Estimated by a model fitted to DFT

Compound, Symmetry, Case, Theory, Remark, Result
h-BN, -, "complex of zirconium replacing a boron atom and an extra, interstitial hydrogen atom", surrogate HSE06, -, neutral-state association energy 4.2 eV
alpha-Al2O3, R-3c, F_O substitution next to interstitial copper, ML-predicted HSE06, shallow levels aren't counted, +3/+2 ionization level above the VBM 2.27 eV
β-Si3N4, -, C on N's site next to Ga on N's site, surrogate HSE06, -, complex binding energy for total charge -1 0.68 eV
HfO2, Pca21, "interstitial H next to interstitial vanadium (V, which isn't a vacancy)", ML-predicted DFT-HSE06, -, binding energy (positive if they attract) (H_i(-1) + vanadium_i(0) → H_i–vanadium_i(-1)) 0.47 eV
wurtzite ZnO, P63mc, single Li interstitial adjacent to one Sn atom in place of a host Zn atom, surrogate HSE06, -, fixed-charge binding energy for Sn_Zn(+2) + Li_i(+1) → Sn_Zn–Li_i(+3) -0.95 eV
bixbyite In2O3, -, vacant In site with an interstitial Cu atom as its nearest neighbour, ML-estimated HSE06, shallow levels aren't counted, transition level above valence band (+1/0) 1.07 eV
3C-SiC, -, complex of P substituting for Si and substitutional Ta on the Si site at nearest-neighbour separation, ML-predicted HSE06, shallow levels aren't counted, transition level above valence band (+1/0) 2.21 eV
TiO2, -, "Fe on interstitial sites, q = 0, rutile", surrogate r2SCAN, -, migration barrier 0.77 eV
silicon, -, complex of an interstitial Si atom and an extra Mn atom between lattice sites at nearest-neighbour separation, ML-HSE06, shallow levels aren't counted, 0/-1 thermodynamic level (from VBM) 1.13 eV
monoclinic ZrO2, -, Fe on Zr's site next to Sc on Zr's site, surrogate HSE06, -, binding energy associated with Fe_Zr(+1) + Sc_Zr(+1) → Fe_Zr–Sc_Zr(+2) 0.24 eV
"Hf0.5Zr0.5O2 in hafnia's polar orthorhombic form, with Hf and Zr in alternate (001) planes", -, Cu_i in charge state +2, ML-r2SCAN, -, kinetic barrier to long-range diffusion 1.78 eV
AlN, P63mc, "P_Al–V_Al complex, q = -1, wurtzite", surrogate HSE06, -, migration barrier 3.47 eV
2H-MoS2, P63/mmc, complex of Sc substituting for Mo and substitutional C on the S site at nearest-neighbour separation, ML-predicted HSE06, shallow levels aren't counted, location of ε(0/-1) above the valence band edge 0.17 eV
InGaZnO4, P2/m, "nearest-neighbor pair of Sn replacing an In atom and a Ge atom occupying a Zn site, an ordered alloy", ML-estimated HSE06, -, binding energy in the neutral charge state -0.66 eV
tungstenite (tungsten disulphide), "P63/mmc, #194", complex formed by vanadium at an interstitial site and Co at an interstitial site, ML-HSE, -, pairing energy for (Co_i-vanadium_i) (q = +2) from Co_i (q = +1) + vanadium_i (q = +1) (> 0 is attractive) -0.14 eV
hexagonal La2O3, P-3m1, nearest-neighbour pair of the N-on-O substitution and a single Fe atom replacing La, ML-estimated HSE06, -, "binding energy, neutral complex from neutral partners 0.63 eV"
β-Ga2O3, C2/m, "nearest-neighbor pair of a lithium atom at an interstitial site and an extra, interstitial copper atom", surrogate HSE06, -, fixed-charge binding energy for Cu_i(+2) + Li_i(+1) → Cu_i–Li_i(+3) -0.56 eV
orthorhombic YF3, -, Ga_int(+3), ML-estimated r2SCAN, -, migration enthalpy 1.66 eV
bulk 2H-WSe2, -, Cr interstitial beside P substituting for Se, estimated HSE06, -, complex binding energy with E_F at mid-gap 1.18 eV
wurtzite GaN, -, nearest-neighbour pair of N at an interstitial site and Be on the Ga sublattice, ML-estimated HSE06, shallow levels aren't counted, E(0/-1) − E_VBM 2.65 eV
α-quartz SiO2, -, Lu_Si-S_O complex, surrogate HSE06, -, binding energy at E_F = the conduction band's bottom 0.39 eV
GeO2, P3121, "interstitially diffusing Lu with charge +1, α-quartz", ML-estimated HSE06, -, migration enthalpy 1.43 eV
C-type Y2O3, -, nearest-neighbour configuration of substitutional Si on the Y site and P occupying one Y site, ML-HSE06, -, energy released by the reaction P_Y(0) + Si_Y(+1) → P_Y–Si_Y(+1) 1.3 eV
orthorhombic Si2N2O, -, Mg_Si-Mn_Si complex, ML-predicted HSE06, -, energy released by the reaction Mg_Si(-2) + Mn_Si(-2) → Mg_Si–Mn_Si(-4) -2.17 eV